Properties predicted by machine learning for possibly hypothetical materials.

Calculations on Imm2 Cu2GeTe3(010) on Cm ScAl3N4(010) [wurtzite (11-20)] with ML-r2SCAN+rVV10 with HSE06 band edges (remark: this method failed a lab check) yield an electron injection barrier of 2.64 eV.
With ML-r2SCAN+rVV10 with HSE06 band edges, we obtain for an orthorhombic NiSi(001)/rhombohedral LaAlO3(01-12) stack (remark: this method failed a lab check) an electron injection barrier of 2.09 eV.